Approximate values from a learned model for materials that may not exist.

Ta5Si3(101) on ZnSiO3(110) by ML-r²SCAN+rVV10 with HSE06 band edges (remark: this method failed a lab check) -> n-type SBH 1.68 eV
Fe3C(110) on GeAsSe(001) by ML-r²SCAN+rVV10 with HSE06 band edges (remark: this method failed a lab check) -> n-type SBH 1.18 eV
cubic TaN(100) on LaAsTe(001) by ML-r²SCAN+rVV10 with HSE06 band edges (remark: this method failed a lab check) -> n-type SBH 0.02 eV
V(100) on ZnSb(010) by ML-r²SCAN+rVV10 with HSE06 band edges (remark: this method failed a lab check) -> n-type SBH 0.51 eV
I41/amd YSi2(103) on I-42m NiSi3P4(102) by ML-r²SCAN+rVV10 with HSE06 band edges (remark: this method failed a lab check) -> n-type SBH 0.50 eV
R-3 Pd20Te7(01-12) on Cm B4C(010) by ML-r²SCAN+rVV10 with HSE06 band edges (remark: this method failed a lab check) -> n-type SBH 2.41 eV
Co2MnSi(110) on BiOBr(001) by ML-r²SCAN+rVV10 with HSE06 band edges (remark: this method failed a lab check) -> n-type SBH -0.48 eV
ZrTe2(0001) on SiC(110) (F-43m) by ML-r²SCAN+rVV10 with HSE06 band edges (remark: this method failed a lab check) -> n-type SBH 0.68 eV
Fe(110) on Ba2OTe(001) by ML-r²SCAN+rVV10 with HSE06 band edges (remark: this method failed a lab check) -> n-type SBH 0.08 eV
P63/mmc Re(10-10) on Pnma YCuS2(001) by ML-r²SCAN+rVV10 with HSE06 band edges (remark: this method failed a lab check) -> n-type SBH 0.93 eV
rock-salt NbN(100) on SiC(111)A (F-43m), lattice match 2 by ML-r²SCAN+rVV10 with HSE06 band edges (remark: this method failed a lab check) -> n-type SBH 1.01 eV
CoSi2(110) on ZnSe(100) by ML-r²SCAN+rVV10 with HSE06 band edges (remark: this method failed a lab check) -> n-type SBH 1.32 eV
Pd3B(010) on hexagonal BN(0001) by ML-r²SCAN+rVV10 with HSE06 band edges (remark: this method failed a lab check) -> n-type SBH 2.35 eV
Lu(0001) on SrSe(100) by ML-r²SCAN+rVV10 with HSE06 band edges (remark: this method failed a lab check) -> n-type SBH 0.14 eV
Y5Si3(0001) on Ag2BaS2(0001) by ML-r²SCAN+rVV10 with HSE06 band edges (remark: this method failed a lab check) -> n-type SBH 0.03 eV
Zr3O(0001) on 4H SiC(10-10) by ML-r²SCAN+rVV10 with HSE06 band edges (remark: this method failed a lab check) -> n-type SBH 1.58 eV